Neural-network predictions for known or invented materials (not first-principles results)

amorphous Ga0.43Zn0.34In0.23O1.33 / ML-r²SCAN+rVV10 (remark: a learned potential made the glass) / elastic modulus 103 GPa
Sr3P4 [Fdd2], O_P / ML-r²SCAN+rVV10 with HSE06 band edges (remark: further charges may be stable) / acceptor ionization energy (-/0) 0.8 eV
Ag3PtLu3O8 [P2] / ML-r²SCAN / hole effective mass mh* 2.1 mₑ
RbKVSeS2 [C2/m] / ML-r²SCAN / predicted E_gap 0.8 eV